# Properties predicted by machine learning for known or invented materials

ML-r2SCAN run on lanthanum indium silicide (La3In2Si) [P-3m1, no. 164] finished: minimum unscreened plasma energy over polarizations = 2.76 eV